Rough figures, taken from calculations and perturbed at random

Q: What does approximate HSE06 give for the nearest-neighbour pair of the Be_Si substitutional defect and one P atom in place of a host C atom in 4H-SiC?
A: The transition level above valence band (0/-1) is 0.94 eV.

Q: What does approximate HSE06 give for N at a site normally held by O and a single Ti atom replacing Hf on neighbouring sites in Hf0.5Zr0.5O2 in hafnia's polar orthorhombic form, with Hf and Zr in alternate (001) planes?
A: The transition level above valence band (+1/-1) is 2.03 eV.

Task: estimate the approximate HSE06 result for substitutional Ti on the Al sublattice beside Ga on the Al site in α-Al2O3.
Answer: ε(0/-1) referenced to the valence band edge 6.42 eV

Q: What does approximate HSE06 give for Hf occupying one Al site and the N monovacancy on neighbouring sites in wurtzite AlN?
A: The location of ε(-1/-2) above the valence band edge is 4.71 eV.

Task: estimate the approximate HSE06 result for a Ti_Hf substitution paired with a Hf vacancy in HfO2 (Pca21) (remark: Ti_Hf–v_Hf(-4) may not be converged; Ti_Hf–v_Hf can rearrange into a lower defect).
Answer: -2/-4 level relative to the VBM 1.79 eV

Q: What does approximate HSE06 give for F on O's site next to S on O's site in β-Ga2O3 (remark: the host may rearrange around F_O–S_O(+5); F_O–S_O(+5) may not be converged)?
A: The energy of the +5/+3 transition above the valence band top is 1.39 eV.